Machine-learning estimates, not calculations

Compound & Functional & Interfacial work of separation [J/m^2] \\
\hline
cubic MgSe(100) on monoclinic Ta$_{2}$O$_{5}$(110) & estimated r2SCAN+rVV10 & 0.8 \\